{"compound": "orthorhombic Mg₅Al₆O₁₄", "space_group": "Pmma", "method": "ML-r2SCAN meta-GGA", "predicted band gap Eg [eV]": 5.20}
{"compound": "orthorhombic Mg₄Si₇", "space_group": "C222₁", "method": "ML-r2SCAN meta-GGA", "predicted band gap Eg [eV]": 0.00}
{"compound": "Ca2Ni2Ge2N", "space_group": "C2/m", "method": "ML-r2SCAN meta-GGA", "predicted band gap Eg [eV]": 0.00}
{"compound": "orthorhombic EuCrO₃", "space_group": "Pnma", "method": "ML-r2SCAN meta-GGA", "predicted band gap Eg [eV]": 0.00}
{"compound": "tetragonal CaMnAs", "space_group": "I4/mmm", "method": "ML-r2SCAN meta-GGA", "predicted band gap Eg [eV]": 0.25}
{"compound": "rhombohedral CoPt₂", "space_group": "R3̄", "method": "ML-r2SCAN meta-GGA", "predicted band gap Eg [eV]": 0.00}
{"compound": "cubic Ag₁₁CoAl₄", "space_group": "P4̄3m", "method": "ML-r2SCAN meta-GGA", "predicted band gap Eg [eV]": 0.00}
{"compound": "rhombohedral Ca₃ZnO₄", "space_group": "R3m", "method": "ML-r2SCAN meta-GGA", "predicted band gap Eg [eV]": 2.38}
{"compound": "orthorhombic Zr₂CuGe", "space_group": "Amm2", "method": "ML-r2SCAN meta-GGA", "predicted band gap Eg [eV]": 0.00}
{"compound": "tetragonal CoPdSn₄", "space_group": "P4/mmm", "method": "ML-r2SCAN meta-GGA", "predicted band gap Eg [eV]": 0.00}
{"compound": "triclinic Cs₈Hf₆Ge₇O₂₆", "space_group": "P1", "method": "ML-r²SCANh", "predicted band gap Eg [eV]": 4.08}
{"compound": "monoclinic Ba₂CeReO₅", "space_group": "P2₁/c", "method": "ML-r2SCAN meta-GGA", "predicted band gap Eg [eV]": 0.29}
{"compound": "monoclinic CuHgBeAlTe₄", "space_group": "Pc", "method": "ML-r2SCAN meta-GGA", "predicted band gap Eg [eV]": 1.32}
{"compound": "monoclinic HfMoO₅", "space_group": "Cm", "method": "ML-r²SCAN+rVV10", "predicted band gap Eg [eV]": 2.64}
{"compound": "Al3Ti4Sb2NbO20", "space_group": "Pnc2", "method": "ML-r2SCAN meta-GGA", "predicted band gap Eg [eV]": 2.52}
{"compound": "monoclinic Li₅VSi₂O₈", "space_group": "P2₁", "method": "ML-r²SCAN+U", "predicted band gap Eg [eV]": 1.94}